Predictions of a model fitted to DFT for materials that may not exist:

ML-HSE06 with spin–orbit coupling gives the MgS₁₋ₓTeₓ (x = 0.625)/MgSe₁₋ₓTeₓ (x = 0.875) heterojunction on a (001) Hg₀.₆₈₇₅Cd₀.₃₁₂₅Se substrate (remark: this method failed a lab check) a CBO (second layer relative to the first layer) of 0.2 eV.
ML-r²SCAN with HSE06 band edges predicts that Cr on Zn's site in ZnP2S6 (space group C2/c) (remark: further charges may be stable) has an acceptor ionization energy (0/-) of 2.3 eV.
ML-PBEsol with spin–orbit coupling predicts that Sc₈F (space group P-62m) has an electron-phonon resistivity at 300 K of 114 μΩ·cm.
ML-r2SCAN predicts that the (11-20) surface of OTa4Ga2Al (space group R-3m) has a surface energy per unit area of 1.7 J m-2.